Neural-network predictions for possibly hypothetical materials

[ML-HSE] amorphous Si52Y33Mg15 oxide (remark: a learned potential made the glass): estimated bandgap with tail states = 5.7 eV